Estimates from a network trained on simulations (not calculations):

RbNaLi₄Sc₂As₄ in P6₃/m, hexagonal was studied in ML-r²SCAN + spin-orbit coupling, where its band gap Eg including spin-orbit coupling (r2SCAN) equals 1.4 eV.
Within ML-r²SCAN + spin-orbit coupling, C11H14Ag2Ga3NSe2 in P-1 is found to have a band gap Eg including spin-orbit coupling (r2SCAN) of 2.7 eV.
Na₂(N₃)I in P4/mbm, tetragonal was studied in ML-r²SCAN + spin-orbit coupling, where its band gap Eg including spin-orbit coupling (r2SCAN) equals 4.4 eV.
Within ML-r²SCAN + spin-orbit coupling, Sr₂NiRuS₃O₁₃ in I4/mmm, tetragonal is found to have a band gap Eg including spin-orbit coupling (r2SCAN) of 1.3 eV.
Cs₅Nb₃Cu₆Br₂O₁₀ in P3̄m1, trigonal was studied in ML-r²SCAN + spin-orbit coupling, where its band gap Eg including spin-orbit coupling (r2SCAN) equals 1.3 eV.
Cs₂Ag₂HfTe₄ in C222, orthorhombic was studied in ML-r²SCAN + spin-orbit coupling, where its band gap Eg including spin-orbit coupling (r2SCAN) equals 1.7 eV.
Within ML-r²SCAN + spin-orbit coupling, C₁₃H₉IAg₂O₆ in P1̄, triclinic is found to have a band gap Eg including spin-orbit coupling (r2SCAN) of 2.6 eV.
Cd₂CaWO₆ in I4/m, tetragonal was studied in ML-r²SCAN + spin-orbit coupling, where its band gap Eg including spin-orbit coupling (r2SCAN) equals 2.9 eV.
CsRbPtS₂ in Imm2, orthorhombic was studied in ML-r²SCAN + spin-orbit coupling, where its band gap Eg including spin-orbit coupling (r2SCAN) equals 1.5 eV.
CaGaAlO4 in C2 was studied in ML-r²SCAN + spin-orbit coupling, where its band gap Eg including spin-orbit coupling (r2SCAN) equals 4.2 eV.
Within ML-r²SCAN + spin-orbit coupling, YNaSiS4 in P21/m is found to have a band gap Eg including spin-orbit coupling (r2SCAN) of 2.8 eV.
C₇H₁₄Cl₂O₃ in Pmn2₁, orthorhombic was studied in ML-r²SCAN + spin-orbit coupling, where its band gap Eg including spin-orbit coupling (r2SCAN) equals 5.3 eV.
LiMo₂O₅(AsO₄) in Pmmn, orthorhombic was studied in ML-r²SCAN + spin-orbit coupling, where its band gap Eg including spin-orbit coupling (r2SCAN) equals 2.8 eV.
CdSi₂ in Pa3̄, cubic was studied in ML-r²SCAN + spin-orbit coupling, where its band gap Eg including spin-orbit coupling (r2SCAN) equals 0.2 eV.
GdYTl₄As₂Br₁₂ in P3̄m1, trigonal was studied in ML-r²SCAN + spin-orbit coupling, where its band gap Eg including spin-orbit coupling (r2SCAN) equals 2.2 eV.
CsKPb₂Cl₆ in R3, rhombohedral was studied in ML-r²SCAN + spin-orbit coupling, where its band gap Eg including spin-orbit coupling (r2SCAN) equals 2.1 eV.
La₃ScSe₆ in Pnnm, orthorhombic was studied in ML-r²SCAN + spin-orbit coupling, where its band gap Eg including spin-orbit coupling (r2SCAN) equals 0.5 eV.
Within ML-r²SCAN + spin-orbit coupling, SrB₂Te₆ in Cmce, orthorhombic is found to have a band gap Eg including spin-orbit coupling (r2SCAN) of 1.0 eV.
RbAgNpTe₃ in Cmcm, orthorhombic was studied in ML-r²SCAN + spin-orbit coupling, where its band gap Eg including spin-orbit coupling (r2SCAN) equals 0.5 eV.
C24H31BN9Tl in R3m was studied in ML-r²SCAN + spin-orbit coupling, where its band gap Eg including spin-orbit coupling (r2SCAN) equals 4.5 eV.
Within ML-r²SCAN + spin-orbit coupling, Rb₄ZnCdH₈ in Pnma, orthorhombic is found to have a band gap Eg including spin-orbit coupling (r2SCAN) of 4.1 eV.
Within ML-r²SCAN + spin-orbit coupling, TeS₂ (tellurium disulfide) in C2/m, monoclinic is found to have a band gap Eg including spin-orbit coupling (r2SCAN) of 1.2 eV.
BiNa₂InSe₄ in I4̄2m, tetragonal was studied in ML-r²SCAN + spin-orbit coupling, where its band gap Eg including spin-orbit coupling (r2SCAN) equals 1.1 eV.
Within ML-r²SCAN + spin-orbit coupling, S₈H₄F₄N₂O₄ in Cc, monoclinic is found to have a band gap Eg including spin-orbit coupling (r2SCAN) of 2.9 eV.